Surrogate-model predictions for known or invented materials (not calculations)

* Fm-3m Al(111) on I4/mmm Ba2SnO4(001), fit 2: ML-r2SCAN+rVV10 with HSE06 band edges (remark: this method failed a lab check) n-type barrier height 0.58 eV
* LaVO3 (Pnma), V and La on each other's sites, charge: 0: ML-r2SCAN+U energy cost of swapping two nearby atoms 4.24 eV
* C16H28CuN2O10S4 (P-1, #2): ML-r2SCAN+rVV10 predicted energy band gap 1.42 eV
* a-SiO2/a-HfO2 interface with Sn–La oxide interlayer (cation ratio 75:25): ML-DFT-r2SCAN (remark: a learned potential made the glass; this method failed a lab check; the HfO2 is largely crystalline) shift in threshold voltage -0.196 V
* C13H16O5 (R-3, #148): ML-r2SCAN+rVV10 predicted energy band gap 3.98 eV
* film of Ni(001) on B-type pentoxide-structured Ta2O5(111): ML-r2SCAN+rVV10 with HSE06 band edges n-type barrier height 1.11 eV
* RaBe2P2 (P-1): ML-DFT-r2SCAN hole mass 0.53 mₑ
* Ca2ZnN2 (I4/mmm, #139), substitutional Li on the Zn site (Li_{Zn}): ML-DFT-HSE06 (remark: further charges may be stable) (−1/0) acceptor level above the valence band 0.14 eV
* Y2Lu4Ti2Cu9Ge10 (Fmmm, #69): ML-DFT-r2SCAN E_form -0.59 eV/atom
* Ac3Pd12HfS16 (Fm-3): ML-DFT-r2SCAN predicted energy band gap 0.00 eV
* In0.6875Al0.3125As0.875P0.125/AlGaP (56.25% Al) heterostructure grown on AlAs0.375Sb0.625(001): ML-HSE06 + spin-orbit coupling (remark: this method failed a lab check) VBO (In0.6875Al0.3125As0.875P0.125 relative to Al0.5625Ga0.4375P) 0.06 eV
* ScAsO4·H2O (P-1, #2): ML-DFT-HSE06 optical dielectric constant 2.97